Predictions of a model fitted to DFT for materials that may not exist.

amorphous As₂₇Ga₁₁Se₅₉Si₃ / ML-r2SCAN+D3 (remark: a learned potential made the glass) / energy of formation -0.20 eV atom⁻¹
amorphous Ga₂₀Ge₂₃S₃₇Si₂₀ / ML-r2SCAN+D3 (remark: a learned potential made the glass) / energy of formation -0.29 eV atom⁻¹
amorphous As83Al17 oxynitride with 21% N / ML-r2SCAN (remark: a learned potential made the glass) / energy of formation -1.70 eV atom⁻¹
amorphous Ge₂₄S₅₈Si₁₈ / ML-r2SCAN+D3 (remark: a learned potential made the glass) / energy of formation -0.42 eV atom⁻¹
amorphous Ga₃₆Ge₄₉Si₁₅ / ML-r2SCAN+D3 (remark: a learned potential made the glass) / energy of formation -0.31 eV atom⁻¹
amorphous AlSiOxNy (Al:Si = 56:44, O:N = 93:7) / ML-r2SCAN (remark: a learned potential made the glass) / energy of formation -2.86 eV atom⁻¹
amorphous Mg₀.₄₆Si₀.₄₂La₀.₁₂O₁.₄₈ / ML-r2SCAN (remark: a learned potential made the glass) / energy of formation -3.06 eV atom⁻¹
amorphous Si₀.₇₉Ta₀.₂₁O₂.₁₀₅ / ML-r2SCAN (remark: a learned potential made the glass) / energy of formation -2.93 eV atom⁻¹
amorphous Ge₆S₁₅Se₆₄Si₁₅ / ML-r2SCAN+D3 (remark: a learned potential made the glass) / energy of formation -0.21 eV atom⁻¹
amorphous Y₀.₆₈Si₀.₃₂O₁.₆₆ / ML-r2SCAN (remark: a learned potential made the glass) / energy of formation -3.47 eV atom⁻¹
amorphous Ge₁₄Sb₁₅Se₇₁ / ML-r2SCAN+D3 (remark: a learned potential made the glass) / energy of formation -0.13 eV atom⁻¹
amorphous Si₀.₆Al₀.₂₃Mg₀.₁₇O₁.₇₁₅ / ML-r2SCAN (remark: a learned potential made the glass) / energy of formation -2.96 eV atom⁻¹
amorphous Ge₂₀S₁₇Sb₁₁Si₁₆Te₃₆ / ML-r2SCAN+D3 (remark: a learned potential made the glass) / energy of formation -0.08 eV atom⁻¹
amorphous Ta₀.₃₇Mg₀.₃₄Ga₀.₂₉O₁.₇ / ML-r2SCAN (remark: a learned potential made the glass) / energy of formation -2.77 eV atom⁻¹
amorphous Mg46As37Y17 oxide / ML-r2SCAN (remark: a learned potential made the glass) / energy of formation -2.72 eV atom⁻¹
amorphous Ga64Al36 oxynitride with 21% N / ML-r2SCAN (remark: a learned potential made the glass) / energy of formation -2.18 eV atom⁻¹
amorphous Si₀.₅₉Al₀.₃₇Ti₀.₀₄O₁.₈₁₅ / ML-r2SCAN (remark: a learned potential made the glass) / energy of formation -2.98 eV atom⁻¹
amorphous AlSiOxNy (Al:Si = 70:30, O:N = 72:28) / ML-r2SCAN (remark: a learned potential made the glass) / energy of formation -2.47 eV atom⁻¹
amorphous As₃₉Ge₁₄S₂₃Sb₇Si₁₇ / ML-r2SCAN+D3 (remark: a learned potential made the glass) / energy of formation -0.09 eV atom⁻¹
amorphous As₂₂Ge₃₅S₄₃ / ML-r2SCAN+D3 (remark: a learned potential made the glass) / energy of formation -0.12 eV atom⁻¹
amorphous Si68Sc32 oxynitride with 9% N / ML-r2SCAN (remark: a learned potential made the glass) / energy of formation -2.94 eV atom⁻¹
amorphous Si₀.₆₇Y₀.₃₃O₁.₈₃₅ / ML-r2SCAN (remark: a learned potential made the glass) / energy of formation -3.20 eV atom⁻¹
amorphous As₅₁Ga₁₁Se₁₃Te₂₅ / ML-r2SCAN+D3 (remark: a learned potential made the glass) / energy of formation -0.02 eV atom⁻¹
amorphous Al47Sr36Si17 oxide / ML-r2SCAN (remark: a learned potential made the glass) / energy of formation -3.19 eV atom⁻¹